amorphous P18In18Ga14Te50 by ML-DFT-r2SCAN (remark: a learned potential made the glass) => static dielectric constant ε_0 20.7
Zr₁₉Na₁₃.₂P₆.₆O₆₁.₂ glass by ML-DFT-r2SCAN (remark: a learned potential made the glass) => static dielectric constant ε_0 13.3
Si₃₀.₂La₁₁.₂O₂₁.₇N₃₆.₉ glass by ML-DFT-r2SCAN (remark: a learned potential made the glass) => static dielectric constant ε_0 13.3
Zr₂₇.₇Ti₅.₇O₆₆.₇ glass by ML-DFT-r2SCAN (remark: a learned potential made the glass) => static dielectric constant ε_0 24.7
amorphous In71As15W14 oxide by ML-DFT-r2SCAN (remark: a learned potential made the glass) => static dielectric constant ε_0 15.3
Zr₁₈Si₁₀Hf₅.₃O₆₆.₇ glass by ML-DFT-r2SCAN (remark: a learned potential made the glass) => static dielectric constant ε_0 15.1
Ba₄₅.₂W₂.₄O₅₂.₄ glass by ML-DFT-r2SCAN (remark: a learned potential made the glass) => static dielectric constant ε_0 17.6
amorphous Fe83Ti17 oxynitride with 47% N by ML-DFT-r2SCAN (remark: a learned potential made the glass) => static dielectric constant ε_0 20.3